Surrogate-model predictions

Crystal & Space group & Case & Functional & Result \\
\hline
HfO2 & Pca21 & migration of interstitial Ru, polar orthorhombic, charge 0 & ML-estimated r2SCAN & long-range migration barrier 1.85 eV \\
monoclinic ZrO2 & P21/c & substitutional Mo on the Zr site as a nearest neighbour of substitutional Lu on the Zr site & ML-HSE06 & binding energy (positive if they attract) (between neutral defects) 3.06 eV \\